{"formula": "PrMo₆S₈(0001) slab", "sg": "R3̄", "xc": "ML-r2SCAN+rVV10", "surface energy [J/m2]": 0.95}
{"formula": "Al₅P₃S₃(110) slab", "sg": "Cm", "xc": "ML-r²SCAN", "surface energy [J/m2]": 0.84}